Estimated by a model fitted to DFT

| crystal | space group | system | functional | result |
|---|---|---|---|---|
| monoclinic zirconia | - | Sc–C complex (Sc_Zr–C_i) | ML-predicted HSE06 | pair binding energy (Sc_Zr^1- + C_i^2- → (Sc_Zr–C_i)^3-, isolated defects minus complex) -0.24 eV |
| diamond (carbon) | - | Al–K complex (Al_C–K_i) | ML-HSE06 | pair binding energy (neutral defects, isolated defects minus complex) 5.68 eV |
| beta-Si3N4 | P63/m | C on N's site next to Mg on Si's site | ML-predicted HSE06 | pair binding energy (C_N^1- + Mg_Si^2- → (C_N–Mg_Si)^3-, isolated defects minus complex) -2.08 eV |
| ZB indium phosphide | - | Fe–Sn complex (Fe_In–Sn_In) | surrogate HSE06 | pair binding energy (Fe_In^1- + Sn_In^1+ → (Fe_In–Sn_In)^0, isolated defects minus complex) 0.29 eV |
| hexagonal gallium nitride | - | vacancy–Li complex (V_N–Li_i) | surrogate HSE06 | pair binding energy (V_N^1- + Li_i^1+ → (V_N–Li_i)^0, isolated defects minus complex) 1.29 eV |
| ferroelectric orthorhombic hafnium oxide | - | Mo–Na complex (Mo_Hf–Na_Hf) | estimated HSE06 | pair binding energy (Mo_Hf^0 + Na_Hf^3- → (Mo_Hf–Na_Hf)^3-, isolated defects minus complex) 0.14 eV |
| sapphire (alumina) | - | I–N complex (I_O–N_O) | ML-HSE06 | pair binding energy (I_O^1+ + N_O^1- → (I_O–N_O)^0, isolated defects minus complex) 0.69 eV |
| B3 aluminum arsenide | - | Cl–Ge complex (Cl_As–Ge_Al) | ML-estimated HSE06 | pair binding energy (p-type limit, EF = Ev, isolated defects minus complex) -0.94 eV |
| wurtzite AlN | P63mc | Hf on Al's site next to Ni on Al's site | ML-estimated HSE06 | pair binding energy (p-type limit, EF = Ev, isolated defects minus complex) -0.33 eV |
| HfZrO4 | Pc | Li on Zr's site next to Sr on Zr's site, an ordered alloy | estimated HSE06 | pair binding energy (neutral defects, isolated defects minus complex) 1.57 eV |
| zinc blende gallium arsenide | F-43m | C–Ga complex (C_As–Ga_As) | surrogate HSE06 | pair binding energy (C_As^1- + Ga_As^1- → (C_As–Ga_As)^2-, isolated defects minus complex) -0.11 eV |
| tetragonal strontium titanate | I4/mcm | Sc–Zr complex (Sc_Ti–Zr_Sr) | ML-predicted HSE06 | pair binding energy (Sc_Ti^1- + Zr_Sr^2+ → (Sc_Ti–Zr_Sr)^1+, isolated defects minus complex) 0.07 eV |